Neural-network predictions for possibly hypothetical materials (not calculations).

formula; symmetry; theory; reflectance (λ = 633 nm) [%]
Ca5NpPt6; Cmmm; ML-DFT-r2SCAN; 66.7
Ti4Ga2AgW; Fmmm; ML-DFT-r2SCAN; 53.8
LaAg2Bi2Pt3Pb2; Pmmn; ML-DFT-r2SCAN; 56.5
Pb4AsS2Se; Pm; ML-r2SCAN+rVV10; 45.9
Ca2Zn3Si6GeW; P-4m2; ML-DFT-r2SCAN; 52.9
MgZrTaNb5; P-4m2; ML-DFT-r2SCAN; 62.7
V3Cr2; I-43m; ML-DFT-r2SCAN; 57.9
La3YP4; Cmmm; ML-r2SCAN+rVV10; 32.6
Li2CaAg; Pnna; ML-DFT-r2SCAN; 82.1
TiIrZn; Cm; ML-DFT-r2SCAN; 51.8
SrCa2Pt; R3m; ML-DFT-r2SCAN; 64.1
Ca2LaTi9; P-62m; ML-DFT-r2SCAN; 58.6
Ca2Cu3Sn2Pt; C2; ML-DFT-r2SCAN; 55.8
Ti5VNi4; P4/m; ML-DFT-r2SCAN; 50.2
Ba2Pd6AlBi; C2/m; ML-DFT-r2SCAN; 51.3
TiV2Pt6; Immm; ML-DFT-r2SCAN; 59.5